At the ML-r2SCAN+rVV10 with HSE06 band edges level, Hf3Si2(110)/LaOS(111) (remark: this method failed a lab check) shows an n-SBH of 1.16 eV. At the ML-r2SCAN+rVV10 with HSE06 band edges level, Pt2Te3(0001)/RbDyO2(0001) (remark: this method failed a lab check; 4f levels left out) shows an n-SBH of 4.36 eV. At the ML-r2SCAN+rVV10 with HSE06 band edges level, P63/mmc TaS2(0001) on I-4 ZnAl2Se4(100) (remark: this method failed a lab check) shows an n-SBH of 1.61 eV. According to ML-r2SCAN+rVV10 with HSE06 band edges, Pd(111)/PbO(100) (remark: this method failed a lab check) has an n-SBH of 1.06 eV. At the ML-r2SCAN+rVV10 with HSE06 band edges level, Sn(101)/Na2PtO2(001) (remark: this method failed a lab check) shows an n-SBH of 1.96 eV. According to ML-r2SCAN+rVV10 with HSE06 band edges, WSi2(110)/HgCdO2(100) (remark: this method failed a lab check) has an n-SBH of 0.07 eV. At the ML-r2SCAN+rVV10 with HSE06 band edges level, TaN(11-20) (P-62m)/cubic GeTe(100) (remark: this method failed a lab check) shows an n-SBH of 0.64 eV. At the ML-r2SCAN+rVV10 with HSE06 band edges level, Fm-3m Cu(110) on Ibam SiS2(110), fit 2 (remark: this method failed a lab check) shows an n-SBH of 0.82 eV. According to ML-r2SCAN+rVV10 with HSE06 band edges, PdSi(101)/Bi2Te2S(0001) (remark: this method failed a lab check) has an n-SBH of -0.70 eV. At the ML-r2SCAN+rVV10 with HSE06 band edges level, Mo3B2(100)/Y2Ti2O7(110) (remark: this method failed a lab check) shows an n-SBH of 0.64 eV. According to ML-r2SCAN+rVV10 with HSE06 band edges, Al(110)/monoclinic Fe2O3(100) (remark: this method failed a lab check) has an n-SBH of 0.78 eV. According to ML-r2SCAN+rVV10 with HSE06 band edges, P-3m1 Ta2C(0001) on Pnma La2TiO5(010) (remark: this method failed a lab check) has an n-SBH of 1.07 eV.